Estimates, from a fitted model

Bear in mind that Ni₂IrKSb₂ (#160) has an ML-estimated lattice constant a of 5.484 Å.
Bear in mind that OTaN₂ (#166) has an ML-estimated lattice constant a of 4.165 Å.
Bear in mind that LiGaAg2 (Fm-3m) has an ML-estimated lattice constant a of 6.76 Å.
Bear in mind that HoBPt₃ (#221) has an ML-estimated lattice constant a of 4.237 Å.
Bear in mind that Ni₂GePt (#225) has an ML-estimated lattice constant a of 4.265 Å.
Bear in mind that OTl (#194) has an ML-estimated lattice constant a of 4.826 Å.